monoclinic La2Fe3Sn5 [C2/m] was studied in ML-r2SCAN (remark: without LO-TO splitting), where its maximum zone-center phonon frequency (no LO-TO splitting) equals 219 cm⁻¹.

triclinic Sr2Mg4V3NiF22 [P-1] was studied in ML-r2SCAN+U (remark: without LO-TO splitting), where its maximum zone-center phonon frequency (no LO-TO splitting) equals 596 cm⁻¹.